{"compound": "TlHgO5Ta", "space_group": "No. 15", "method": "ML-r²SCAN", "effective mass of holes [m_0]": 2.82}